Estimated by a model fitted to DFT

formula; functional; work of separation [J m-2]
P63/mmc MoS2(0001) on Pm-3m SrZrO3(110); estimated r2SCAN+rVV10; 0.38